Predictions of a model fitted to DFT for known or invented materials (not simulated directly)

Within ML-r2SCAN, CuTlPO4 [C2/c, monoclinic] is found to have an elastic tensor component C33 of 58 GPa.

Within ML-r2SCAN, In4PtMg5 [P4/mmm, tetragonal] is found to have an elastic tensor component C33 of 66 GPa.

ZnIr [Cmcm, orthorhombic] was studied in ML-r2SCAN, where its elastic tensor component C33 equals 379 GPa.

Within ML-r²SCAN+U, Sn2V3S3O12 [P4/m, tetragonal] is found to have an elastic tensor component C33 of 129 GPa.